Surrogate-model predictions

When an IrO2 (100)/RuTe2 (110) stack is calculated with ML-estimated r2SCAN+rVV10 (remark: this method failed a lab check: work of separation), the work of separation W_sep is 1.75 J/m².
We ran ML-estimated r2SCAN+rVV10 on a LiPb (11-20)/NdBO3 (101) stack (remark: this method failed a lab check: work of separation) and found that its work of separation W_sep is 0.9 J/m².
We ran ML-estimated r2SCAN+rVV10 on Fm-3m PtSn2(110) on P-3m1 CaMg2N2(0001) (remark: this method failed a lab check: work of separation) and found that its work of separation W_sep is 0.87 J/m².
We ran ML-estimated r2SCAN+rVV10 on a La2O2Te (102)/RbLuS2 (10-11) stack and found that its work of separation W_sep is 0.6 J/m².
We ran ML-estimated r2SCAN+rVV10 on a MgB2 (0001)/PdCu3 (111) stack and found that its work of separation W_sep is 3.88 J/m².
When an AuZn (110)/TiTe2 (0001) stack is calculated with ML-estimated r2SCAN+rVV10, the work of separation W_sep is 0.74 J/m².
We ran ML-estimated r2SCAN+rVV10 on a SrAg5 (11-21)/RuB2 (001) stack and found that its work of separation W_sep is 2.49 J/m².
When a TaRu (110)/KAs (001) stack is calculated with ML-estimated r2SCAN+rVV10 (remark: this method failed a lab check: work of separation), the work of separation W_sep is 0.74 J/m².
When a Nb3Al2C (110)/ScNi2 (100) stack is calculated with ML-estimated r2SCAN+rVV10, the work of separation W_sep is 4.11 J/m².
When a Ba2ZrO4 (001)/InGaO3 (11-20) stack is calculated with ML-estimated r2SCAN+rVV10, the work of separation W_sep is 1.87 J/m².
When Pm-3n W(100) on P4/mbm Hf3Ge2(100) is calculated with ML-estimated r2SCAN+rVV10, the work of separation W_sep is 4.85 J/m².
We ran ML-estimated r2SCAN+rVV10 on a SrAg5 (10-10)/hexagonal C (0001) stack and found that its work of separation W_sep is 0.63 J/m².